# ML estimates for known or invented materials

According to ML-r²SCAN+rVV10, a film of Ru(0001) on rock salt-structured MgO(110) (remark: this method failed a lab check) has a work of separation of 2.16 J/m². At the ML-r²SCAN+rVV10 level, a film of Pt(111) on rock salt-structured KCl(001) (remark: this method failed a lab check) shows a work of separation of 0.50 J/m².